These calculated values have been blurred a little, so none is exact

When a nearest-neighbor pair of a F_i interstitial and In in place of one Hf atom in monoclinic HfO2 (P21/c) is calculated with approximate HSE06 (remark: In_Hf–F_i(0) can rearrange into a lower defect; the host may rearrange around In_Hf–F_i(0); In_Hf–F_i can rearrange into a lower defect; the host may rearrange around In_Hf(+1); F_i(+1) can rearrange into a lower defect; F_i can rearrange into a lower defect), the Fermi-level-dependent binding energy at the host's own trapped hole's level is 1.32 eV.